Machine-learning estimates, not calculations

lead telluride (100) [Fm-3m] deposited on lithium fluoride (100) [Fm-3m] was studied in ML-predicted r2SCAN+rVV10, where its work of separation equals 0.3 J/m².

CoGa(111) [Pm-3m] deposited on osmium(10-10) [P63/mmc] was studied in ML-predicted r2SCAN+rVV10, where its work of separation equals 5.1 J/m².